Estimated by a model fitted to DFT

{"formula": "film of cubic VIr₃(111) on hexagonal Re(10-10)", "xc": "ML-predicted r2SCAN+rVV10", "interfacial work of separation [J m⁻²]": 6.22}
{"formula": "film of cubic FeCo(110) on rhombohedral Ti₅Al₂C₃(0001)", "xc": "ML-predicted r2SCAN+rVV10", "interfacial work of separation [J m⁻²]": 4.94}
{"formula": "Cmcm Pd3Te2(110) on Fm-3m Cu(111)", "xc": "ML-predicted r2SCAN+rVV10", "interfacial work of separation [J m⁻²]": 2.32}
{"formula": "film of cubic Yb(110) on tetragonal TaRu(110)", "xc": "ML-predicted r2SCAN+rVV10", "interfacial work of separation [J m⁻²]": 2.46}
{"formula": "film of hexagonal TaB₂(0001) on hexagonal Ni₃N(0001)", "xc": "ML-predicted r2SCAN+rVV10", "interfacial work of separation [J m⁻²]": 5.65}
{"formula": "film of rhombohedral LaCuO₂(01-12) on cubic Na₃OCl(100)", "xc": "ML-predicted r2SCAN+rVV10", "interfacial work of separation [J m⁻²]": 0.83}
{"formula": "FeB-structured TiSi(210) with a RuAl(110) overlayer", "xc": "ML-predicted r2SCAN+rVV10", "remark": "this method has passed no lab check, and failed one on pairs that react", "interfacial work of separation [J m⁻²]": 4.04}
{"formula": "film of cubic Ca₃SnO(110) on orthorhombic BaPbO₃(121)", "xc": "ML-predicted r2SCAN+rVV10", "interfacial work of separation [J m⁻²]": 2.52}